Task: estimate the ML-r²SCAN result for KGeTaO5 (space group C2/c).
Answer: direction-averaged coefficient of linear thermal expansion (CLTE) at 300 K 6.9 ppm/K

Task: estimate the ML-r2SCAN+rVV10 result for Sr3Zn2CdMo2S12 (space group P-3).
Answer: direction-averaged coefficient of linear thermal expansion (CLTE) at 300 K 15.1 ppm/K